Compound, Symmetry, System, Theory, Remark, Result
cadmium zinc telluride (Cd₇ZnTe₈), #216, "Sr_Cd, at the allowed chemical potentials that minimize its formation energy", ML-r2SCAN+rVV10 with HSE06 band edges, further charges may be stable, formation energy with Fermi level in mid gap 1.11 eV
Cu₂HgPSe₃S, #160, "Si_P, at the allowed chemical potentials that minimize its formation energy", ML-r2SCAN with HSE06 band edges, further charges may be stable, formation energy with Fermi level in mid gap 0.58 eV
As₂Te₂Se, #166, I_Se, "an ML model of the study of a defect (r2SCAN+rVV10, against HSE06's band edges)", further charges may be stable, "defect's formation energy in mid-gap, under the growth that favours it 1.24 eV"
strontium yttrium scandium oxide (SrYScO₄), #62, Hᵢ, "an ML model of the study of a defect (r2SCAN, against HSE06's band edges, with one trapped carrier's self-interaction removed)", further charges may be stable, "defect's formation energy in mid-gap, under the growth that favours it 0.88 eV"
KHfS₂F, #11, "N_S, at the allowed chemical potentials that minimize its formation energy", ML-r2SCAN with HSE06 band edges, further charges may be stable, formation energy with Fermi level in mid gap 1.33 eV
actinium bismuth selenide (AcBiSe₃), #160, "Seᵢ, at the allowed chemical potentials that minimize its formation energy", ML-r2SCAN+rVV10 with HSE06 band edges, further charges may be stable, formation energy with Fermi level in mid gap 1.24 eV
calcium oxide (CaO), #225, "Er_Ca, at the allowed chemical potentials that minimize its formation energy", ML-r2SCAN with HSE06 band edges, further charges may be stable, formation energy with Fermi level in mid gap -1.64 eV
As₂Se₃, #14, "N_Se, at the allowed chemical potentials that minimize its formation energy", ML-r2SCAN+rVV10 with HSE06 band edges, further charges may be stable, formation energy with Fermi level in mid gap 2.39 eV
strontium tin oxide (Sr₂SnO₄), #139, In_Sn, "an ML model of the study of a defect (r2SCAN, against HSE06's band edges)", further charges may be stable, "defect's formation energy in mid-gap, under the growth that favours it -0.23 eV"
MgGa₂Se₂S₂, #166, "Al_Mg, at the allowed chemical potentials that minimize its formation energy", ML-r2SCAN+rVV10 with HSE06 band edges, further charges may be stable, formation energy with Fermi level in mid gap -0.49 eV
magnesium mercury selenide (MgHgSe₂), #156, "V_Se, at the allowed chemical potentials that minimize its formation energy", ML-r2SCAN+rVV10 with HSE06 band edges, further charges may be stable, formation energy with Fermi level in mid gap 1.16 eV
Sr2ZnO3, Pnma, "Eu on Zn's site, in the growth that favours it most", ML-r2SCAN with HSE06 band edges, further charges may be stable, formation energy with Fermi level in mid gap 0.92 eV
magnesium zinc mercury sulfide (MgZn₁₂Hg₃S₁₆), #38, "V_Hg, at the allowed chemical potentials that minimize its formation energy", ML-r2SCAN with HSE06 band edges, further charges may be stable, formation energy with Fermi level in mid gap 1.39 eV
La3GaO6, Cmc21, "Co on Ga's site, in the growth that favours it most", ML-r2SCAN with HSE06 band edges, further charges may be stable, formation energy with Fermi level in mid gap 0.06 eV
Mg₃Te₂S, #9, "Ti_Mg, at the allowed chemical potentials that minimize its formation energy", ML-r2SCAN+rVV10 with HSE06 band edges, further charges may be stable, formation energy with Fermi level in mid gap 1.15 eV
Sn₃CO₅, #4, B_C, "an ML model of the study of a defect (r2SCAN, against HSE06's band edges, with one trapped carrier's self-interaction removed)", further charges may be stable, "defect's formation energy in mid-gap, under the growth that favours it 0.09 eV"
La₂GeTe₄, #12, Ge_La, "an ML model of the study of a defect (r2SCAN+rVV10, against HSE06's band edges)", further charges may be stable, "defect's formation energy in mid-gap, under the growth that favours it 0.48 eV"
Li4Ca2MgSi2N6, C2/m, "Si vacancy, in the growth that favours it most", ML-r2SCAN with HSE06 band edges, further charges may be stable, formation energy with Fermi level in mid gap 4.15 eV
AuAlGeS₄, #82, "Au_Al, at the allowed chemical potentials that minimize its formation energy", ML-r2SCAN with HSE06 band edges, further charges may be stable, formation energy with Fermi level in mid gap 0.82 eV
YHgGaO4, Pnma, interstitial Li, "an ML model of the study of a defect (r2SCAN, against HSE06's band edges)", further charges may be stable, "defect's formation energy in mid-gap, under the growth that favours it 0.55 eV"
thulium uranium oxide (Tm₆UO₁₂), #148, "Hᵢ, at the allowed chemical potentials that minimize its formation energy", ML-r2SCAN with HSE06 band edges, further charges may be stable, formation energy with Fermi level in mid gap 0.03 eV
indium gallium antimonide (In₃GaSb₄), #215, Mgᵢ, "an ML model of the study of a defect (r2SCAN+rVV10, against HSE06's band edges)", further charges may be stable, "defect's formation energy in mid-gap, under the growth that favours it 0.84 eV"
Sr5V3O12F, P63/m, "C on O's site, in the growth that favours it most", ML-r2SCAN with HSE06 band edges, further charges may be stable, formation energy with Fermi level in mid gap 3.58 eV
hafnium tin sulfide (Hf₃Sn₂S₈), #12, "Snᵢ, at the allowed chemical potentials that minimize its formation energy", ML-r2SCAN+rVV10 with HSE06 band edges, further charges may be stable, formation energy with Fermi level in mid gap 0.33 eV